Estimates, from a fitted model

# ML-estimated E_g [eV]; ML-estimated formation enthalpy [eV per atom]
Cu1.92Zn0.98Ge0.18Si0.17Sn0.68Se4 | 1.2, -0.48
Sr2GeCN4 (I-4, #82) | 3.8, -0.82
PbWSe4 | 1.2, -0.36
YTlTe2 | 1.0, -1.18
La6Mn3Se17S2 | 0.9, -1.50
Sn0.99Ga0.01Se2 | 1.2, -0.42
BaPrAuS3 | 2.3, -1.83
AgZn3NbO6 | 2.9, -1.89
B0.8Ga0.2N | 5.5, -1.13
NbAgSe1.5Ti0.5O7 | 2.9, -1.72
Sc3Ba3Sn2O7F5 | 3.5, -3.41
BaCa4Ga2Se8 | 2.5, -1.73
CaPSe2.88S0.12 | 2.6, -1.05
Ge0.3Sn0.7Sb4Te7 | 0.35, -0.17
Li2.78As0.6Se0.22 | 2.2, -0.84
KZn4P3S12 | 3.2, -0.76
ZnSi6H6S2O2 | 2.6, -0.53
V0.97Nb0.03O | 0.36, -2.24
SbRu2H4Br7 | 2.0, -0.47
SrH3SF3 | 6.5, -2.10
K2Li3.6Tl0.4S3 | 3.2, -1.37
Cs3Bi1.42Sb0.58Br9 | 2.4, -1.33
Bi3BrS4 | 1.3, -0.44
NaBiS3 | 1.5, -0.56